| Crystal | Theory | Remark | Formation energy relative to the pure elements [eV/atom] |
|---|---|---|---|
| glassy Si0.72B0.22Al0.06O0.41N0.96 | ML-r2SCAN+rVV10 | a learned potential made the glass | -1.51 |